These calculated values have been blurred a little, so none is exact.

The predicted per-defect segregation energy for the Mo Σ13(320) GB (structure 2) with two C interstitials (sites 1 and 2), using approximate r2SCAN (Ansatz, on a learned potential's structure, grain ang: 15, mesh ang: 32, relaxed ang: 10), is about -2.56 eV.
The predicted per-defect segregation energy for a Σ7(123) grain boundary in Mo with S at interstitial site 1, using approximate r2SCAN meta-GGA, is about -2.84 eV.
The short answer is that the approximate r2SCAN (Ansatz, on a learned potential's structure, coarse mesh, cutoff ev: 700) per-defect segregation energy for a Σ13(510) grain boundary in Cu with C in hole 1 and O for its roomy atom and its tight atom taken out is about -0.9 eV.
Evaluating the per-defect segregation energy for Rh Σ5(210) GB + B_i (site 1) + Si_Rh (loose site) with approximate r2SCAN (VASP, on a learned potential's structure, cutoff ev: 450, mesh ang: 32, semicore: True) gives -0.9 eV.
The per-defect segregation energy obtained with approximate HSE06 (Ansatz, on a learned potential's structure, coarse mesh) for a Σ11(113) grain boundary in Cu with its tight atom taken out, in a 2-fold cell is about -0.10 eV.
If approximate r2SCAN (Ansatz, relaxing) is used for a Σ3(111) boundary in iridium containing an interstitial carbon impurity at site 1, the resulting per-defect segregation energy is -0.1 eV.
Next is a Σ5(310) tungsten grain boundary with boron occupying interstitial position 1, where approximate r2SCAN meta-GGA puts the per-defect segregation energy at about -5.04 eV.
The approximate r2SCAN (Ansatz, on a learned potential's structure, mesh ang: 24, spin orbit: True) number for the per-defect segregation energy of the Ir Σ11(332) GB with Cl substituted at both its most open and its most compressed site is about -2.67 eV.
[approximate HSE06 (VASP, on a learned potential's structure, coarse mesh)] The per-defect segregation energy for a Σ7(123) grain boundary in Mo, second form, with C in hole 1 and C for its tight atom is -2.0 eV.
The approximate r2SCAN (Ansatz, mesh ang: 32) per-defect segregation energy for the Σ3(111) GB in Co with interstitial N at site 1 in a 2× supercell is -0.48 eV.
The approximate r2SCAN (VASP, on a learned potential's structure, cutoff ev: 450, mesh ang: 32) number for the per-defect segregation energy of a Σ5(310) grain boundary in Cu (structure 2) with C at interstitial site 2 is 0.15 eV.
Our approximate r2SCAN (Ansatz, on a learned potential's structure, mesh ang: 32) estimate of the per-defect segregation energy for a (10-11) grain boundary in ruthenium with carbon occupying interstitial position 2 is about -0.65 eV.
For a Σ17(334) grain boundary in Mo with S in hole 3, we find the approximate r2SCAN meta-GGA per-defect segregation energy to be about -2.73 eV.
For a Σ3 (111) twin boundary in copper with boron replacing the host atom at the crowded site, the per-defect segregation energy expected from approximate r2SCAN (Ansatz, relaxing) is -0.43 eV.
Approximate r2SCAN (Ansatz, on a learned potential's structure, mesh ang: 32) puts the per-defect segregation energy for a Σ5(210) copper grain boundary with sulfur occupying interstitial position 1 at about -1.27 eV.
The value we adopt for the approximate r2SCAN meta-GGA per-defect segregation energy of the W Σ3(112) grain boundary with Si substituted at the loose site is -0.07 eV.
As for the Cu Σ11(113) boundary containing one tight-site vacancy per 2-fold cell, the per-defect segregation energy with approximate HSE06 (Ansatz, on a learned potential's structure, coarse mesh) comes out at -0.08 eV.
